Estimates, from a fitted model

For each compound: ML-estimated dielectric constant ε_∞; ML-estimated band-gap energy [electron-volts]; ML-estimated thermal conductivity [W/(m K)]; ML-estimated Debye temperature [kelvin]; ML-estimated shear modulus G [GPa]
S3Tl2 7.7 1.67 0.74 142 10.0
K2PbS3 4.5 1.84 1.0 170 9.4
Tb2Ir2S0.7O6.3 5.6 1.76 3.7 357 71
Co(BiSe2)2 16 0.36 1.0 164 16.8
Al2ZnAs4Sn 10 1.60 7.1 329 38.6
SnS0.8Te0.2 17 0.84 0.72 206 18.4
Cd3AsF11 2.1 6.15 1.4 270 20.5
Ba2GeSe0.15S3.85 4.9 2.99 0.9 213 16.4
Al0.23In0.02Ga0.6Fe0.15N 5.2 2.77 12 599 93
phosphorus(V) chloride (PCl5) 3.3 3.66 1.2 160 4.45
C2FeI11 5.3 2.26 0.9 100 4.84
KTlBr2 3.6 3.63 0.59 129 7.4
Ba2Fe4Ag6Se3S8 7.5 0.91 0.69 207 18.1
Fe0.33As0.8P0.2Se2 11 1.13 1.9 183 14.7
Ca21Hf4P18 [C2/c] 7.8 1.28 2.0 345 34.0
AlAsS4 [P3121] 5.0 2.79 2.5 244 12.2
Ba2Mg2Al12O22 2.7 6.64 3.4 563 55
sodium lanthanum oxide (NaLaO2) 3.6 5.24 3.3 380 43.3
CuH2 6.5 2.93 5.9 412 28.5
TlI3 7.3 1.46 0.44 92.1 5.8
Ge2Sb2SO4 6.1 2.29 1.9 277 25.0
Cu0.09Li0.91GaO2 3.0 3.10 6.8 520 49.6
Fe0.78Cu0.22Cr2S4 12 0.84 2.9 380 39.3
BiS0.1SbSe1.9Te 28 0.27 0.55 176 18.6
KC0.25B5.42 5.8 1.84 27 885 102
BiSbTeS2 21 0.42 0.68 187 18.6
Ca0.85Cu0.15Te 6.7 2.06 1.4 225 22.5
EuGeO3 4.1 2.18 4.9 426 63
Ge2Sb2S4Se 11 1.51 0.8 226 18.0
FeBr2F13 2.6 3.28 1.3 204 8.2
cesium metatantalate (CsTaO3) 3.9 3.86 3.2 264 40.2
Fe0.9603As2Co0.0097 20 0.20 10 509 115